Estimates, from a fitted model

For each compound: ML-estimated bulk modulus [GPa]; ML-estimated volume per atom [Å³/atom]; ML-estimated formation enthalpy [eV atom⁻¹]; ML-estimated T_m [K]
Rb2Sm2MgH4O10, 56, 12.79, -1.99, 1048
Si9Se11, 20.3, 25.8, -0.41, 844
P4H4BrNO6, 18.3, 13.39, -1.37, 478
Sr3Cr2(GeO4)3, 131, 12.60, -2.59, 1948
Ge2CSe, 35.3, 19.92, 0.11, 842
Ca2BeV6O13, 137, 10.74, -2.81, 1941
LaYN2, 142, 16.42, -1.76, 2446
Ho2Mo4CN6, 250, 11.38, -0.87, 2094
Ba7Te8, 32.3, 42.1, -1.98, 1917
BaLi0.97Ag0.03F3, 74, 12.90, -3.77, 1173
BaWS2O8, 41.6, 14.23, -2.06, 1036
K2Mg9C4N12, 76, 13.27, -0.77, 1387
Zn2GaVN4, 166, 11.57, -0.58, 1747
Ce3GdCrCu3Sb9, 73, 24.4, -0.71, 1384
ZnCrO4 (C2/m, #12), 82, 12.54, -1.72, 1098
Pt2NC, 137, 13.69, 0.28, 1016